None of the values below was calculated or measured; each is a machine-learned estimate of what the named method would yield. Some random noise has been added.

Estimated r2SCAN puts the segregation energy (energy change on moving the dopant from inside the semiconductor to its most stable interface site) for the C-on-Si substitution at the La (fcc)/SiGe(001) interface (remark: an idealized interface) at -1.4 eV.
[estimated r2SCAN] The segregation energy (best interface site versus semiconductor bulk, negative values favour pile-up) for the Mn_i defect located at the Si(001)/amorphous Al0.6Nd0.4O1.5 boundary (remark: an idealized interface; a learned potential made the glass) is 0.55 eV.
Turning to the Lu3Si5/Ge(110) heterointerface hosting a substitutional N atom (remark: an idealized interface), the estimated r2SCAN segregation energy (dopant energy at the best interface site minus that inside the semiconductor) amounts to about -2.98 eV.
Q: What is the estimated HSE06 binding energy (cost of moving the two defects far apart, all species neutral) for one Zn atom in an interstitial position and the Ta interstitial in adjacent positions in the germanium lattice? A: 1.0 eV.
For Pb(111) on Nb-ended NbB2(0001) (aluminium diboride structure) with 10.7 atoms of Zr per square nanometre where the two meet (remark: not checked against measurements), the estimated r2SCAN work of separation after relaxation is 1.89 J/m2.
When the Cr(110)/TiN(110) (rock salt structure) boundary decorated with 6.6 Zr atoms per square nanometre (remark: not checked against measurements) is treated with estimated r2SCAN, the work of separation (relaxed, with the impurity staying on whichever surface gives the lower energy) is 3.49 J/m².
Method: estimated r2SCAN+rVV10; property: impurity-modified work of separation; structure: W(110) on cubic perovskite-type SrMoO3(110) with 9.0 S atoms per square nanometre trapped beneath the film (remark: this method has passed no lab check, and failed one on pairs that react); value: 0.8 J/m².
Our estimated HSE06 estimate of the pair binding energy (energy of the isolated neutral defects minus that of the neutral pair) for Al2O3 (C2/m) containing the Ta_i defect and one F atom in place of a host O atom as nearest neighbours is -0.8 eV.
The minimum segregation energy (interface minus semiconductor interior, at the most favourable site) that estimated r2SCAN assigns to Cu at an interstitial site at the plane of contact between RhGe and SiGe(110) (remark: an idealized interface) is -2.0 eV.
The estimated HSE06 binding energy (separated minus paired, all defects neutral) for SiGe with one H atom in place of a host Si atom sitting right next to Nb at a site normally held by Si is 2.2 eV.
In estimated HSE06, the capture energy (drop in energy on adding one neutral interstitial to the neutral cluster) associated with the vacancy-centred B4V cluster in Si (Fd-3m) with an extra W atom between lattice sites attached is about 3.83 eV.
Note that the estimated HSE06 total complex binding energy (summed formation energies of the neutral constituents minus that of the neutral cluster) for the PMgV cluster in silicon is about 4.21 eV.
